{"compound": "amorphous Hf92Al8 oxynitride with 55% N", "method": "ML-r2SCAN meta-GGA", "remark": "a learned potential made the glass", "static dielectric constant": 24.4}
{"compound": "amorphous niobium zirconium zinc germanium oxide (Zr/(Nb+Zr+Zn+Ge) = 0.29, Zn/(Nb+Zr+Zn+Ge) = 0.26, Ge/(Nb+Zr+Zn+Ge) = 0.15)", "method": "ML-r2SCAN meta-GGA", "remark": "a learned potential made the glass", "static dielectric constant": 18.5}
{"compound": "amorphous Si46B21C17N16 at 2.240 g/cm³", "method": "ML-r2SCAN meta-GGA", "remark": "a learned potential made the glass", "static dielectric constant": 14.0}
{"compound": "amorphous lanthanum silicon oxide (La0.93Si0.07O1.535)", "method": "ML-r2SCAN meta-GGA", "remark": "a learned potential made the glass", "static dielectric constant": 25.6}
{"compound": "amorphous zirconium hafnium tantalum oxide (Hf/(Zr+Hf+Ta) = 0.29, Ta/(Zr+Hf+Ta) = 0.27)", "method": "ML-r2SCAN meta-GGA", "remark": "a learned potential made the glass", "static dielectric constant": 21.1}
{"compound": "a-Se-Ge-As (28 at.% Ge and 19 at.% As, balance Se)", "method": "ML-r2SCAN meta-GGA", "remark": "a learned potential made the glass", "static dielectric constant": 11.3}
{"compound": "amorphous tin gallium tungsten oxide (Ga/(Sn+Ga+W) = 0.28, W/(Sn+Ga+W) = 0.13)", "method": "ML-r2SCAN meta-GGA", "remark": "a learned potential made the glass", "static dielectric constant": 13.7}
{"compound": "amorphous boron sodium aluminum oxide (Na/(B+Na+Al) = 0.4, Al/(B+Na+Al) = 0.19)", "method": "ML-r2SCAN meta-GGA", "remark": "a learned potential made the glass", "static dielectric constant": 5.85}
{"compound": "amorphous zinc tungsten silicon germanium oxide (W/(Zn+W+Si+Ge) = 0.33, Si/(Zn+W+Si+Ge) = 0.2, Ge/(Zn+W+Si+Ge) = 0.11)", "method": "ML-r2SCAN meta-GGA", "remark": "a learned potential made the glass", "static dielectric constant": 8.7}
{"compound": "amorphous Al27H48Ca15C10 at 2.254 g/cm³", "method": "ML-r2SCAN meta-GGA", "remark": "a learned potential made the glass", "static dielectric constant": 11.2}
{"compound": "amorphous La43Hf29Nb28 oxide", "method": "ML-r2SCAN meta-GGA", "remark": "a learned potential made the glass", "static dielectric constant": 22.2}
{"compound": "a-HfWON (33 at.% Hf, 2.5 at.% W, 46.4 at.% O and 18.1 at.% N)", "method": "ML-r2SCAN meta-GGA", "remark": "a learned potential made the glass", "static dielectric constant": 22.4}
{"compound": "amorphous Si55As18P5Te22", "method": "ML-r2SCAN meta-GGA", "remark": "a learned potential made the glass", "static dielectric constant": 13.6}
{"compound": "a-Se-S-P (34 at.% S and 10 at.% P, balance Se)", "method": "ML-r2SCAN meta-GGA", "remark": "a learned potential made the glass", "static dielectric constant": 7.04}
{"compound": "amorphous Sb20Zn18Ge13Te49", "method": "ML-r2SCAN meta-GGA", "remark": "a learned potential made the glass", "static dielectric constant": 28.9}
{"compound": "a-Te-Si-Ag (30 at.% Si and 28 at.% Ag, balance Te)", "method": "ML-r2SCAN meta-GGA", "remark": "a learned potential made the glass", "static dielectric constant": 20.1}